Surrogate-model predictions

Crystal  Theory  Remark  Work of interfacial separation [J m-2]
Mo3B2(100) on a SnF3(100) substrate  surrogate r2SCAN+rVV10  this method failed a lab check: work of separation  2.58
R-3m PdCoO2(01-15) on Fm-3m HfN(100)  surrogate r2SCAN+rVV10  -  3.15